A fitted model's guesses (not calculations).

ML-r2SCAN meta-GGA gives the Te–Li exchange defect in monoclinic Li2Cu2TeO6 in C2/m, No. 12 (charge: 0) a site-exchange energy for two neighboring atoms of 3.49 eV.
ML-r2SCAN meta-GGA predicts that the Ca–Mn exchange defect in cubic MnCa4 in Im-3m, No. 229 (charge: 0) has a site-exchange energy for two neighboring atoms of 1.07 eV.
ML-r2SCAN meta-GGA predicts that the Mn–La exchange defect in hexagonal MnLa3Se6 in P6_322, No. 182 (charge: 0) has a site-exchange energy for two neighboring atoms of 1.60 eV.
ML-r2SCAN meta-GGA gives the Ca–Zn exchange defect in orthorhombic CaZn2P2O7·H2O in Aea2, No. 41 (charge: 0) a site-exchange energy for two neighboring atoms of 1.78 eV.
ML-r2SCAN meta-GGA gives the Si–Y exchange defect in monoclinic Y4Mg3Si2 in P2/m, No. 10 (charge: 0) a site-exchange energy for two neighboring atoms of 3.22 eV.
ML-r2SCAN meta-GGA gives the Pb–In exchange defect in tetragonal ordered In0.5Ga0.5Pb in P4/nmm, No. 129 (charge: 0) a site-exchange energy for two neighboring atoms of 0.13 eV.
ML-r²SCAN+rVV10 gives the Ag–N exchange defect in hexagonal BaAgN in P6_3/mmc, No. 194 (charge: 0) a site-exchange energy for two neighboring atoms of 2.97 eV.
ML-r²SCAN+rVV10 gives Mg and Zn on each other's sites in Mg4ZnSe5 in R3m (charge: 0) a site-exchange energy for two neighboring atoms of -0.17 eV.
ML-r2SCAN meta-GGA gives the In–Sr exchange defect in orthorhombic Sr2In2O5 in Ima2, No. 46 (charge: 0) a site-exchange energy for two neighboring atoms of 1.85 eV.
ML-r²SCAN+rVV10 gives Sn and Hf on each other's sites in HfSnF6 in P2/c (charge: 0) a site-exchange energy for two neighboring atoms of 2.36 eV.
ML-r2SCAN meta-GGA gives the Hf–Zr exchange defect in trigonal Hf5ZrN6 in P3m1, No. 156 (charge: 0) a site-exchange energy for two neighboring atoms of -0.29 eV.
ML-r²SCAN+U gives the Sb–Tl exchange defect in monoclinic TlSbO4 in C2/c, No. 15 (charge: 0) a site-exchange energy for two neighboring atoms of 1.14 eV.
ML-r2SCAN meta-GGA predicts that the W–Ti exchange defect in tetragonal Ti2WGa in P4/mmm, No. 123 (charge: 0) has a site-exchange energy for two neighboring atoms of 0.60 eV.
ML-r2SCAN meta-GGA gives Li and Ga on each other's sites in Li2MgGa in R-3m (charge: 0) a site-exchange energy for two neighboring atoms of 0.76 eV.
ML-r2SCAN meta-GGA gives the La–Zr exchange defect in hexagonal La2ZrCu6 in P6/mmm, No. 191 (charge: 0) a site-exchange energy for two neighboring atoms of 0.31 eV.
ML-r2SCAN meta-GGA gives the hafnium–vanadium anti-site defect pair in monoclinic ordered Hf0.5Zr0.5V2 in Cm, No. 8 (charge: 0) a site-exchange energy for two neighboring atoms of 0.45 eV.
ML-r²SCAN+U predicts that the Ca–Co exchange defect in triclinic Ca2CoPtO6 in P-1, No. 2 (charge: 0) has a site-exchange energy for two neighboring atoms of 1.64 eV.
ML-r2SCAN meta-GGA gives Ni and Ge on each other's sites in Ce3NiGe2 in Pnma (charge: 0) a site-exchange energy for two neighboring atoms of 1.06 eV.
ML-r²SCAN+U predicts that the Cr–Sr exchange defect in orthorhombic SrCr2O4 in Ima2, No. 46 (charge: 0) has a site-exchange energy for two neighboring atoms of 4.95 eV.
ML-r2SCAN meta-GGA gives the Ag–Ge exchange defect in tetragonal Ag6GeO4(SO4) in I4_1/amd, No. 141 (charge: 0) a site-exchange energy for two neighboring atoms of 5.19 eV.
ML-r2SCAN meta-GGA gives the Li–Al exchange defect in cubic LiAl3 in Pm-3m, No. 221 (charge: 0) a site-exchange energy for two neighboring atoms of 0.45 eV.
ML-r2SCAN meta-GGA predicts that the Ti–Bi exchange defect in monoclinic Ti4BBi in P2_1/m, No. 11 (charge: 0) has a site-exchange energy for two neighboring atoms of 2.20 eV.
ML-r2SCAN meta-GGA gives the Ti–Mo exchange defect in tetragonal TiNbMo2 in P4/mmm, No. 123 (charge: 0) a site-exchange energy for two neighboring atoms of -0.13 eV.
ML-r2SCAN meta-GGA gives the Ti–Bi exchange defect in orthorhombic Ti13Bi3 in Amm2, No. 38 (charge: 0) a site-exchange energy for two neighboring atoms of 1.09 eV.
ML-r2SCAN meta-GGA gives the Co–Hf exchange defect in orthorhombic Co2HfGe in Pnma, No. 62 (charge: 0) a site-exchange energy for two neighboring atoms of 2.22 eV.
ML-r2SCAN meta-GGA gives Ga and Au on each other's sites in NdAu2Ga3 in P6/mmm (charge: 0) a site-exchange energy for two neighboring atoms of 0.42 eV.
ML-r²SCAN+U gives the As–Sc exchange defect in rhombohedral Sc3AsP2O9 in R3m, No. 160 (charge: 0) a site-exchange energy for two neighboring atoms of 2.23 eV.
ML-r2SCAN meta-GGA gives the Mg–In exchange defect in tetragonal Y5MgIn4 in P4/mmm, No. 123 (charge: 0) a site-exchange energy for two neighboring atoms of 0.10 eV.
ML-r²SCAN+rVV10 predicts that the Pt–Te exchange defect in trigonal platinum ditelluride in P-3m1, No. 164 (charge: 0) has a site-exchange energy for two neighboring atoms of 2.39 eV.
ML-r2SCAN meta-GGA predicts that Sn and W on each other's sites in SnWO4 in Pnna (charge: 0) has a site-exchange energy for two neighboring atoms of 3.26 eV.
ML-r2SCAN meta-GGA predicts that the Ni–Zn exchange defect in triclinic NiAu7Zn4 in P-1, No. 2 (charge: 0) has a site-exchange energy for two neighboring atoms of -0.01 eV.
ML-r²SCAN+rVV10 gives the Pd–Sb exchange defect in hexagonal BaPdSb in P-6m2, No. 187 (charge: 0) a site-exchange energy for two neighboring atoms of 1.35 eV.